Properties predicted by machine learning for materials that may not exist (not first-principles results)

formula & space group & case & theory & remark & result \\
\hline
ML MoSSe (S side down) contacted by NbSe2 & - & - & ML-r2SCAN+rVV10 & - & energy per unit area to separate the interface into unrelaxed slabs 0.31 J/m² \\
Ca2SmW2O8(AsO4) & I41/a & - & ML-r2SCAN meta-GGA & without LO-TO splitting & top zone-centre optical mode 932 1/cm \\
orthorhombic FeDyO3 & - & (100) surface, from the bulk band edges & ML-HSE06 hybrid DFT & 4f levels left out & ionisation energy 6.92 eV \\
HfSi4SnIr9 & P63/mmc & - & ML-r2SCAN meta-GGA & - & E_form -0.64 eV/atom \\
CaMg16Zn7As16 & C2/c & - & ML-r2SCAN and r2SCAN+rVV10 & - & static ε_r 21.6 \\
amorphous Ge0.25Si0.17Te0.28Se0.3 & - & - & an ML model of a learned potential & - & mass density (ρ) 4.30 g/cm3 \\
Rb3LuB2O6 & Pnnm, No. 58 & - & an ML model of an optimally tuned hybrid with spin-orbit coupling & - & estimated band gap 6.50 eV \\
amorphous Nb95Ge5 oxide & - & - & ML-r2SCAN+rVV10 & a learned potential made the glass & modulus of elasticity in tension 63 GPa \\